Task: estimate the ML-r²SCAN result for CuPO4 (#14).
Answer: predicted band gap 0.48 eV

Q: What does ML-r²SCAN give for Zn5Cu2Rh (#25)?
A: The predicted band gap is 0.00 eV.